Estimates for ideal, clean interfaces

Fd-3m TiW(110) [bcc (110)] on I4/mmm Cs2HgO2(001) was studied in ML-predicted r²SCAN+rVV10 (remark: this method failed a lab check: work of separation), where its work per unit area to separate the interface into two free surfaces equals 0.52 J/m².

Within ML-predicted r²SCAN+rVV10, a film of tetragonal Hf<sub>2</sub>Ge(101) on tetragonal WB(001) is found to have a work per unit area to separate the interface into two free surfaces of 3.63 J/m².

Within ML-predicted r²SCAN+rVV10, a film of orthorhombic FeAl<sub>6</sub>(111) on face-centered cubic Ni(100) is found to have a work per unit area to separate the interface into two free surfaces of 4.55 J/m².

Within ML-predicted r²SCAN+rVV10, Hf-terminated SrHfO<sub>3</sub>(101) (orthorhombic perovskite structure) with a Ca(001) overlayer (remark: this method failed a lab check: a work of adhesion's change between two substrates) is found to have a reversible work per unit area to separate the interface into two free surfaces of 1.15 J/m².